Estimated by a model fitted to DFT

[surrogate HSE06] bulk 2H-WS2, N_S-Ni_i pair: energy gain upon N_S(-1) + Ni_i(0) → N_S–Ni_i(-1) = 0.4 eV
[ML-estimated HSE06] GaN (space group P63mc), +2 state of interstitially diffusing Cr, wurtzite: diffusion barrier = 1.41 eV
[estimated HSE06] Hf0.5Zr0.5O2 in hafnia's polar orthorhombic form, with Hf and Zr in alternate (001) planes, complex of an extra, interstitial chromium atom and a chromium interstitial (remark: shallow levels aren't counted): energy of the +3/+2 transition above the valence band top = 2.66 eV
[ML-estimated HSE06] wurtzite AlN, nearest-neighbour configuration of the Nb-on-Al substitution and the Ga_Al substitutional defect: binding energy (positive if they attract) (Ga_Al(0) + Nb_Al(0) → Ga_Al–Nb_Al(0)) = 0.03 eV
[estimated r2SCAN] SiC, Co_int with charge 0, 3C: long-range migration barrier = 1.66 eV
[ML-estimated HSE06] h-BN, C on N's site next to Zr on B's site: binding energy of the pair in charge state +1 = 0.16 eV
[estimated HSE06] bixbyite In2O3 (space group Ia-3), vacancy left by a missing In atom adjacent to a single Be interstitial: binding energy for E_F pinned at the host's own trapped hole's level = 0.32 eV
[ML-HSE06] bulk 2H-WSe2, interstitial hydrogen beside tellurium in place of one selenium atom: energy gain upon Te_Se(0) + H_i(+1) → Te_Se–H_i(+1) = 0.03 eV
[ML-estimated HSE06] cubic Y2O3 (space group Ia-3), Ga on Y's site next to Zn on Y's site (remark: shallow levels aren't counted): +1/0 transition level relative to the CBM (downward) = 4.61 eV
[ML-predicted HSE06] C (space group Fd-3m), nearest-neighbour configuration of interstitial Li and the C monovacancy: reaction energy gain for v_C(0) + Li_i(+1) → v_C–Li_i(+1) = 3.34 eV
[ML-HSE06] tetragonal ZrO2, Lu_Zr + V_Zr complex [-5]: rate-limiting migration barrier = 3.2 eV
[ML-estimated HSE06] MgO (space group Fm-3m), complex of one Cu atom in an interstitial position and a vacancy left by a missing O atom at nearest-neighbour separation (remark: shallow levels aren't counted): position of the +2/+1 level above the VBM = 2.62 eV